| Crystal | Space group | Method | Result |
|---|---|---|---|
| La3SbS7 | P-1, No. 2 | ML-r2SCAN | hole effective mass 1.64 m₀ |
| C3H10NI | P21/m, No. 11 | ML-r2SCAN+rVV10 | hole effective mass 4.4 m₀ |
| GdTeCl | P4/nmm, No. 129 | ML-r2SCAN+rVV10 | hole effective mass 0.48 m₀ |
| BaCo(AsO4)(OH) | P212121, No. 19 | ML-r2SCAN+U | hole effective mass 9.5 m₀ |
| Er2ZnB4O10 | P21/c | ML-r2SCAN | hole effective mass 7.7 m₀ |
| Sr5O(PO4)3 | P63/m, No. 176 | ML-r2SCAN | hole effective mass 12.3 m₀ |
| SrC4(AsO4)6 | R-3 | ML-r2SCAN | hole effective mass 19.7 m₀ |
| K3CeU2S6 | C2/m, No. 12 | ML-r2SCAN+rVV10 | hole effective mass 4.0 m₀ |
| Pr4AlCr3O12 | C2/m, No. 12 | ML-r2SCAN+U | hole effective mass 5.9 m₀ |
| MgAl2Br8 | R3 | ML-r2SCAN+rVV10 | hole effective mass 6.2 m₀ |
| Li6Al2Cr5AuO15 | P63 | ML-r2SCAN+U | hole effective mass 8.8 m₀ |
| LiYTe2 | P2/m, No. 10 | ML-r2SCAN | hole effective mass 0.54 m₀ |
| Na2Mg3(SeO3)4·2H2O | C2/c, No. 15 | ML-r2SCAN+rVV10 | hole effective mass 7.7 m₀ |
| Cs2Li2ZrSe4 | C222, No. 21 | ML-r2SCAN+rVV10 | hole effective mass 1.33 m₀ |
| KAcPdO3 | C2/m, No. 12 | ML-r2SCAN | hole effective mass 2.89 m₀ |
| PaVTeO6 | P312, No. 149 | ML-r2SCAN | hole effective mass 4.6 m₀ |
| C10H18O4 | P-1, No. 2 | ML-r2SCAN | hole effective mass 9.1 m₀ |
| Cs3La(VO4)2 | P-3m1, No. 164 | ML-r2SCAN | hole effective mass 6.6 m₀ |
| CsInThCl6 | P-31c | ML-r2SCAN+rVV10 | hole effective mass 11.0 m₀ |
| Zn2BeSe3 | Cmc21, No. 36 | ML-r2SCAN | hole effective mass 0.74 m₀ |
| KRb4Li3Pu4Br24 | P-1 | ML-r2SCAN+rVV10 | hole effective mass 8.4 m₀ |
| Zn2Cu7(AsO4)6 | P-1, No. 2 | ML-r2SCAN | hole effective mass 10.1 m₀ |
| LiSr2AtO6 | R3, No. 146 | ML-r2SCAN+U | hole effective mass 4.4 m₀ |
| Sr3ZnOs2O9 | P63/mmc, No. 194 | ML-r2SCAN | hole effective mass 3.5 m₀ |
| BaYbCu4Te4 | Fddd, No. 70 | ML-r2SCAN+rVV10 | hole effective mass 4.8 m₀ |
| C4H2Cl2N2 | P21/c, No. 14 | ML-r2SCAN+rVV10 | hole effective mass 5.1 m₀ |
| Na2GaGeO3N | Ama2, No. 40 | an ML model of a calculation of effective masses (r2SCAN on HSE06's structure, without spin-orbit coupling) | ⟨mh*⟩ 4.4 m₀ |
| C20H18FeO | P21, No. 4 | ML-r2SCAN+rVV10 | hole effective mass 25.5 m₀ |
| NaTlHfCl6 | P-31c, No. 163 | ML-r2SCAN+rVV10 | hole effective mass 0.94 m₀ |
| Li2SiSe2S | Cmc21, No. 36 | ML-r2SCAN, averaged at 300 K, over all directions | ⟨mh*⟩ 1.30 m₀ |
| Na2Sr3Ca3La2Cu5H25 | Ama2, No. 40 | ML-r2SCAN+rVV10 | hole effective mass 1.70 m₀ |
| RbVCl3 | P63/mmc, No. 194 | ML-r2SCAN+U+rVV10 | hole effective mass 11.2 m₀ |